Provenance: each value below was estimated by a machine-learned model emulating the named method, and none was calculated or measured. Some random noise has been added.

Q: What is the surrogate DFT (r2SCAN) energy of segregation (dopant at the optimal interface site minus dopant in the semiconductor) for one Mo atom in an interstitial position where Lu$_{5}$Si$_{3}$ meets Ge (001) (remark: an idealized interface)? A: about -3.38 eV.
The segregation energy (negative when the best interface site is more stable than a site inside the semiconductor) that surrogate DFT (r2SCAN) assigns to the SrSi/Si (110) heterointerface hosting an extra Zn atom between lattice sites (remark: an idealized interface) is about -2.2 eV.
Based on surrogate DFT (r2SCAN), the segregation energy (best interface site versus semiconductor bulk, negative values favour pile-up) for substitutional Se on the Si site at the interface that Si (001) forms with Sc$_{2}$Pt (remark: an idealized interface) is estimated at -3.42 eV.
Surrogate DFT (r2SCAN) | an extra Na atom between lattice sites at the boundary between Ge (110) and a film of RhSi (remark: an idealized interface) | minimum segregation energy (interface minus semiconductor interior, at the most favourable site) | about -0.8 eV
Method: surrogate DFT (r2SCAN); property: interface segregation energy; structure: one P atom in place of a host Si atom at the Si (001) face beneath a layer of La (fcc) (remark: an idealized interface); value: -1.50 eV.
Note on an extra Ti atom between lattice sites where La meets Si (111) (remark: an idealized interface): dopant segregation energy (positive if the dopant prefers the semiconductor interior to every interface site) with surrogate DFT (r2SCAN) is -0.5 eV.
The value we adopt for the surrogate DFT (r2SCAN) bulk-to-interface segregation energy of one Sb atom in place of a host Si atom at the junction of Sc$_{5}$Si$_{3}$ and Si (111) (remark: an idealized interface) is -1.2 eV.
If you need the segregation energy for an interstitial Al atom at the buried interface of CrGe (FeSi type)-covered Si (111) (remark: an idealized interface), surrogate DFT (r2SCAN) gives -2.07 eV.
Modelling an interstitial Au atom at the plane of contact between La$_{3}$In and Si (001) (remark: an idealized interface) with surrogate DFT (r2SCAN), one finds that the segregation energy per dopant atom is -3.79 eV.
We consider the Te_Si substitutional defect at the Li (bcc)/SiGe (110) interface (remark: an idealized interface), for which the surrogate DFT (r2SCAN) interfacial segregation energy is -2.81 eV.
When Zn at an interstitial site where amorphous La$_{2}$O$_{3}$ meets Si (001) (remark: an idealized interface; a learned potential made the glass) is treated with surrogate DFT (r2SCAN), the dopant segregation energy (best interface site relative to the semiconductor interior, negative if the interface is preferred) is about -2.6 eV.
